Neither calculated nor measured, every value below is a machine-learned model's estimate of what the named method would find. Some random noise has been added.

The surrogate HSE06 number for the binding energy (neutral pair relative to its separate neutral parts, positive if bound) of one vanadium atom in place of a host Si atom in the first coordination shell of the Sc_Zr substitutional defect in ZrSiO4 (I41/amd) is about 5.2 eV.
For a system consisting of the Co interstitial captured by the V_N defect in wurtzite GaN, the surrogate HSE06 binding energy (energy released when two neutral defects form a neutral pair) is 2.9 eV.
In the case of P occupying one Ga site paired with one C atom in place of a host Ga atom at nearest-neighbour distance in InGaAs2 (P-4m2), the binding energy (cost of moving the two defects far apart, all species neutral) from surrogate HSE06 is 0.6 eV.
Question: For Si on the P sublattice in the first coordination shell of Sb on the Ga sublattice in zinc-blende GaP, what is the neutral complex binding energy in surrogate HSE06? Answer: 3.03 eV.
In the case of the first-neighbour pair formed by the N interstitial and W at an interstitial site in CdTe (F-43m), the binding energy (energy released when two neutral defects form a neutral pair) from surrogate HSE06 is 5.0 eV.
For monolayer MoS2 with the Mo adatom sitting right next to one Zr atom in place of a host Mo atom, the binding energy (drop in energy from two distant neutral defects to one neutral pair) expected from surrogate HSE06 is 1.80 eV.
According to surrogate HSE06, the defect-pair binding energy for Pt occupying one Cd site and one H atom in an interstitial position in adjacent positions in the CdTe lattice (remark: all defects neutral) equals 2.0 eV.
The short answer is that the surrogate HSE06 pair binding energy (energy of the isolated neutral defects minus that of the neutral pair) for a pair of adjacent defects in CaF2 (Fm-3m) comprising interstitial W and a single Pt interstitial is 2.60 eV.
The surrogate HSE06 result for the pair binding energy of the nearest-neighbour configuration of one C atom in place of a host Mo atom and one Ni atom adsorbed on the sheet in monolayer MoTe2 (remark: all defects neutral) is 2.4 eV.
Property: binding energy (drop in energy from two distant neutral defects to one neutral pair); system: fluorite CaF2 with Ni occupying one Ca site sitting right next to the Mn_Ca substitutional defect; surrogate HSE06 value: about 1.4 eV.
Evaluating the complex binding energy (sum of the two neutral formation energies minus that of the neutral pair) for the product of interstitial Mn falling into the B monovacancy in BAs (F-43m) with surrogate HSE06 gives about 3.7 eV.
Entry for the 1NN complex of an extra H atom on the monolayer with an empty W lattice site in monolayer WS2: surrogate HSE06 defect binding energy (pair and separate parts all uncharged, positive means bound) = about 2.3 eV.
Property: neutral-state binding energy; system: Ni at an interstitial site as a nearest neighbour of one Ge atom in place of a host Si atom in Si2N2O; surrogate HSE06 value: about 0.9 eV.
Using surrogate HSE06, we find that the binding energy (separated minus paired, all defects neutral) for the first-neighbour pair formed by an interstitial vanadium atom and a single Mo interstitial in zinc-blende ZnS is 3.1 eV.
Evaluating the binding energy for the V_As defect and substitutional Ni on the In site in adjacent positions in the InGaAs2 (P-4m2) lattice (remark: all defects neutral) with surrogate HSE06 gives 0.2 eV.
The surrogate HSE06 number for the pair dissociation energy (energy needed to split the neutral pair into isolated neutral defects) of monolayer MoTe2 with Se at a site normally held by Mo sitting right next to one Na atom adsorbed on the sheet is 0.8 eV.
For Bi at a site normally held by Ca directly beside H on the F sublattice in fluorite CaF2, we find the surrogate HSE06 neutral binding energy (referenced to the two isolated neutral defects, positive if pairing is favoured) to be 3.5 eV.
Applied to W at an interstitial site with the As-on-In substitution as its nearest neighbour in crystalline InGaZnO4, with Ga and Zn ordered in rows (remark: all defects neutral), surrogate HSE06 gives the defect-defect binding energy as 2.29 eV.
